# Estimates from a network trained on simulations for known or invented materials (not calculations)

ML-r2SCAN+rVV10 shifted to the HSE06 gap run on Cs2Cd2SnTe4 (C2/m) finished: energy at which direct absorption first reaches 1 per micrometre = 2.09 eV